## orthorhombic perovskite NaMgF3(010) grown on hexagonal Sc2O2S(0001)
ML-r²SCAN+rVV10 with HSE06 band edges results
valence band offset Ev(NaMgF3) − Ev(Sc2O2S): -4.32 eV

## amorphous Hf66Al18Zr11Si5 oxide
ML-r²SCAN+rVV10 results
remark: a learned potential made the glass
elastic modulus (E): 147 GPa

## a-HfTaScOx (Hf:Ta:Sc = 53:32:15)
ML-r²SCAN with HSE06's shift results
remark: a learned potential made the glass; this method failed a lab check
estimated Tauc band gap: 4.95 eV

## Rb2WS4(101) surface (space group #62)
ML-r²SCAN+rVV10 results
γ_surf: 0.27 J/m2

## Ba3Sr2B10F40 (space group #18)
ML-r²SCAN and r²SCAN+rVV10 results
static dielectric constant: 5.22

## BaYPd8B2(10-10) surface (space group #191)
ML-r2SCAN results
γ_surf: 1.33 J/m2

## amorphous Ca0.6In0.4O1.2 on a 1L-MoS2 substrate
ML-r²SCAN with hybrid band edges results
remark: a learned potential made the glass; this method failed a lab check
conduction band offset Ec(Ca0.6In0.4O1.2) − Ec(MoS2): 1.75 eV

## Li7Zr7Mn7AlS29 (space group #74)
ML-HSE06 results
estimated VBM–CBM gap: 0.00 eV

## Ru6VFe (space group #139)
ML-r2SCAN results
plasma frequency: 4.15 eV

## Ta5Nb6Pd (space group #11)
ML-r2SCAN results
rigidity modulus: 50 GPa

## TiN(001) on ScPO4(100) (zircon structure)
ML-r²SCAN+rVV10 results
remark: this method failed a lab check
work of interfacial separation per unit area: 0.69 J/m2

## a-Al-B-O-N (cation ratio Al:B = 69:31, N/(N+O) = 0.4)
ML-r²SCAN with HSE06's shift results
remark: a learned potential made the glass; this method failed a lab check
estimated Tauc band gap: 4.96 eV

## a-ZrBiNbOx (Zr:Bi:Nb = 47:37:16)
ML-r²SCAN+rVV10 results
remark: a learned potential made the glass
elastic modulus (E): 85 GPa

## Ti3Ir4Zn(111) surface (space group #123)
ML-r2SCAN results
work function: 4.21 eV

## Zr7Ge2Sb3 (space group I4/mcm)
ML-r2SCAN results
plasma frequency: 2.46 eV

## amorphous aluminum indium oxide (Al0.92In0.08O1.5)
ML-r²SCAN+rVV10 results
remark: a learned potential made the glass
dens.: 3.55 g/cc